# Approximate values from a learned model for possibly hypothetical materials (not calculations)

| crystal | space group | functional | remark | result |
|---|---|---|---|---|
| Ca6La2Ta | No. 12 | ML-r²SCAN+rVV10 | - | plasma frequency 1.62 eV |
| S51Te28Si13As8 glass | - | ML-r²SCAN with HSE06's shift | a learned potential made the glass; this method failed a lab check | estimated Tauc gap energy ET 1.07 eV |
| Ho2Mg2S6Te2Zn3 | No. 8 | ML-r²SCAN | without LO-TO splitting | highest optical phonon frequency at Γ 361 cm⁻¹ |
| Be3Co/amorphous HfO2 stack | - | ML-r²SCAN | a learned potential made the glass; this method failed a lab check | effective gate work function φm,eff 3.57 eV |
| In3NiRu2Sc3 | No. 189 | ML-r²SCAN | - | elastic shear modulus 35.5 GPa |
| MoO2F2 | Cmcm | ML-r²SCAN+rVV10 | - | compression modulus 40.9 GPa |
| Nd5Te19Y5 | No. 119 | ML-r²SCAN+rVV10 | - | compression modulus 59 GPa |
| C2O14Ru5(112) | No. 118 | ML-r²SCAN | - | surface energy γ 0.90 J/m² |
| Br2CdCl6Sr3 | No. 1 | ML-r²SCAN | - | clamped-ion permittivity ε∞ computed with the r2SCAN functional 2.99 |
| ordered SrSe0.75S0.25(201) | No. 65 | ML-RPBE | - | nitrogen adsorption energy calculated with the RPBE functional 2.31 eV |
| AlCa2InSe5 | No. 36 | ML-r²SCAN+rVV10 | - | effective mass of electrons 0.44 m0 |
| CoGa2S4 | No. 82 | ML-HSE06 | - | estimated bandgap 3.13 eV |